Task: estimate the ML-r2SCAN+rVV10 result for an AgMg (110) coating on Si₂N₂O (110).
Answer: interfacial distance 1.83 Å

Q: What does ML-r2SCAN+rVV10 give for Au(001) on VSi2(11−21) (C40 structure)?
A: The interfacial distance is 1.91 Å.

Task: estimate the ML-r2SCAN+rVV10 result for CuZn(110) on Bi2O3(−101) (bismite structure).
Answer: interfacial distance 2.14 Å

Q: What does ML-r2SCAN+rVV10 give for Au(111) on B-ended ScB2(11−21) (aluminium diboride structure)?
A: The interfacial distance is 1.69 Å.

Task: estimate the ML-r2SCAN+rVV10 result for a Ni (001) coating on PbF₂ (110).
Answer: interfacial distance 2.05 Å

Task: estimate the ML-r2SCAN+rVV10 result for a La (111) coating on ZrC (110).
Answer: interfacial distance 2.09 Å

Task: estimate the ML-r2SCAN+rVV10 result for a Pb (001) coating on Si-terminated La₂SiO₅ (010).
Answer: interfacial distance 2.38 Å

Q: What does ML-r2SCAN+rVV10 give for a W (110) coating on ZnGa₂O₄ (001)?
A: The interfacial distance is 1.73 Å.

Q: What does ML-r2SCAN+rVV10 give for a Pb (001) coating on HfSiO₄ (100)?
A: The interfacial distance is 2.46 Å.

Task: estimate the ML-r2SCAN+rVV10 result for an Ir (111) coating on C-terminated MoC (0001).
Answer: interfacial distance 1.52 Å

Task: estimate the ML-r2SCAN+rVV10 result for a Re (0001) coating on CoSi (001).
Answer: interfacial distance 1.99 Å

Q: What does ML-r2SCAN+rVV10 give for a Fe (110) coating on BeO (112̄0)?
A: The interfacial distance is 2.09 Å.